At the ML-r2SCAN meta-GGA level, amorphous SiO$_{2}$/HfO$_{2}$ with a mixed-oxide dipole layer (75% Th, 25% Ga) (remark: a learned potential made the glass; this method failed a lab check; the HfO2 is largely crystalline) shows a threshold shift of -0.29 V.